CaZn3Al2 [C2/m] by ML-r²SCAN → predicted band gap 0.00 eV
CsKLiNbSe₄ [#2] by ML-r2SCAN+rVV10, without spin-orbit coupling, averaged at 300 K, over all directions → average hole effective mass 2.23 m_e
phosphorus silicon oxide glass (P₀.₉₄Si₀.₀₆O₂.₄₇) by ML-r2SCAN+rVV10 (remark: a learned potential made the glass) → formation energy -2.23 eV/atom
NiAuAs₄ [#14] by ML-r²SCAN → bulk elastic modulus 111 GPa
RbGdMn₆Te₃O₂₀ [#3] by ML-r²SCAN → shear modulus 43.3 GPa
Y₄CuO₇ [#2] by ML-r²SCAN → electron effective mass 4.4 m_e
Ta₃Co₃Sb₄ [#220] by ML-HSE06 → predicted band gap 1.07 eV
silicon barium tellurium oxide glass (Ba/(Si+Ba+Te) = 0.2, Te/(Si+Ba+Te) = 0.17) by ML-r2SCAN+rVV10 (remark: a learned potential made the glass) → formation energy -2.73 eV/atom
Sc2Pt on O-terminated diamond(110) by ML-r²SCAN → γ_int -4.44 J/m2
Cd₃Os/Al₂O₃ stack by ML-r²SCAN (remark: a learned potential made the glass) → unrelaxed work of separation 0.60 J/m2
Sr₂Pb₅Cu₂S₈ [#2], temperature: 300 by ML-r2SCAN+rVV10 → isotropic average of the lattice thermal conductivity tensor at 300 K without isotopic disorder (phonon Boltzmann equation, r2SCAN meta-GGA) 0.76 W/(m·K)
HfGa₃/CdS(000-1) contact by ML-r2SCAN with HSE06 band edges (remark: this method failed a lab check) → E_c − E_F at the interface 0.29 eV
Cu₂₂Ni₆Pd₃ [#12] by ML-r²SCAN → bulk elastic modulus 178 GPa
Ca₉B₂C₄Cl₈ [#63] by ML-HSE06 → predicted band gap 2.22 eV
Ge₂VAlN [#123] by ML-r²SCAN → intraband plasma frequency 4.49 eV
CaZnAsI [R-3m] by ML-HSE06, on the structure from r2SCAN+rVV10 → electronic contribution to the relative permittivity at the HSE06 level 6.53
BaMg(HfO₃)₂ [#167], Ba-on-Mg antisite (Ba_Mg) by ML-DD-RSH-CAM (remark: further charges may be stable) → (0/-1) defect level above the top of the valence band 6.46 eV
MnAs2S4 [Pnma] by ML-r²SCAN → electronic contribution to the dielectric constant from r2SCAN 7.98
KAlV2S7 [Cmce], at 300 K by ML-r2SCAN+U → lattice thermal conductivity κ_pure of isotopically pure material 0.90 W/(m·K)
SmNiBC [#129], (001) slab by an ML model of the study of adsorption in HSE06 (starting from r2SCAN's structures) → hybrid-DFT (HSE06) adsorption energy for *H -0.37 eV
cubic NiAl(110) on trigonal GeO₂(10-11) by ML-r2SCAN+rVV10 with HSE06 band edges (remark: this method failed a lab check) → E_c − E_F at the interface 0.73 eV
SrPt2GaGe [P-3m1] by ML-r²SCAN → intraband plasma frequency 5.40 eV
Si7Ge4Bi2Au7 [Cmmm] by ML-r²SCAN → E_form 0.03 eV/atom
orthorhombic V₃B₄(001) on tetragonal ZnF₂(110) by ML-r2SCAN+rVV10 with HSE06 band edges (remark: this method failed a lab check) → E_c − E_F at the interface 1.14 eV